Estimated by a model fitted to DFT

When Pm-3m HoHg(111) on top of Fm-3m PbSe(100) is calculated with ML-r²SCAN+rVV10 (remark: this method failed a lab check: work of separation), the interfacial work of separation is 1.84 J/m².